ML estimates for real and hypothetical materials.

ML-r2SCAN run on UCa5Si2O12 (R3m) finished: estimated minimum vertical gap between the valence and conduction bands = 2.36 eV
ML-r2SCAN run on calcium iridium phosphide (CaIrP) (Pnma) finished: bulk modulus B = 122 GPa
ML-r2SCAN run on Nb34Ni3Pd5Pt2 (P4/mmm) finished: mean imaginary part of the interband dielectric function from 800 to 2500 nm = 74.5
ML-r2SCAN run on Ca3Zn3As4 (Cm) finished: Debye temperature (ΘD) = 331 K
ML-r2SCAN and r2SCAN+rVV10 run on Li2Eu2Te2S (C2/m) finished: reflectance R (hν < Eg) = 0.181
ML-r2SCAN run on gadolinium vanadium oxide (GdV2O4) (Pnma) finished: tensile modulus = 231 GPa
ML-r2SCAN run on Nb-Mg-Al compound Nb3Mg2Al7 (R-3m) finished: minimum plasma frequency = 2.36 eV
ML-HSE06 run on calcium indium phosphide (CaIn2P2) (P63/mmc) finished: linear birefringence = 0.113
ML-r2SCAN+rVV10 and r2SCAN run on potassium rhodium bromide (K3Rh2Br9) (R-3c) finished: infrared intensity IIR of the strongest IR-active phonon = 218 km/mol
ML-r2SCAN run on strontium manganese nitride (Sr3MnN4) (P1) finished: tensile modulus = 86 GPa
ML-r2SCAN run on amorphous Mo61Zr39 (remark: a learned potential made the glass) finished: mean number of nearest neighbours = 12.8
ML-r2SCAN run on ZrBaGe2O7 (C2) finished: highest piezoelectric harvester figure of merit = 4.59 GPa